Estimates, from a fitted model

Columns: ML-estimated band-gap energy [eV]; ML-estimated bulk modulus [GPa]; ML-estimated volume per atom V₀ [Å³ per atom]; ML-estimated θ_D [K]
Rb0.9Cs0.1YTe2, 2.39 29 37.2 182
K2DyGe2Se8, 1.93 21 28.8 174
KNd0.04Sm0.96S2, 3.58 44 26.9 284
Rb2AgSbBr6, 2.14 22 34.7 142
CaZn0.6Be1.4Sb2, 0.51 55 22.6 278
Co2MoSeO7, 2.75 58 12.94 338
Lu0.2Ho0.8PO4, 8.30 150 11.89 494
GaB3, 1.56 150 9.65 737
La2Mo3Se12, 1.17 35 26.0 193
NaSnSmS4, 2.41 36 24.9 225
Rb5Li5.9K0.1B11O22, 6.46 39 12.46 370
Cs1.8K0.2SnAs2, 1.19 17 38.8 136
Gd1.4Y0.6SO2, 4.58 110 16.89 385
RbCr5Se8, 0.74 56 21.3 253
Sn0.64Ca0.36S, 1.39 48 24.2 270
BeCN2, 4.99 110 9.60 717
Br7HK2LiY, 5.16 15 29.3 156
B0.424In0.106Ga0.37Al0.1As (F-43m, No. 216), 1.41 90 19.03 389
Ag2In2SSe3, 1.46 45 26.3 177
YbMg1.99Ho0.01Bi2, 0.23 38 29.7 195
Sc0.25Fe1.75O3, 2.09 210 10.29 588
RbScHgSe3, 2.09 31 27.8 167
Cs3B6ClO10, 6.76 49 15.07 370
Ta0.2Hf0.8N0.5O1.5, 2.92 210 11.65 445